Estimates for ideal, clean interfaces

Compound & Theory & Remark & Work of separation [J/m2] \\
\hline
Cr(110)/B-terminated aluminium diboride-type MgB2(10−14) & ML-predicted r²SCAN+rVV10 & this method has passed no lab check, and failed one on pairs that react & 3 \\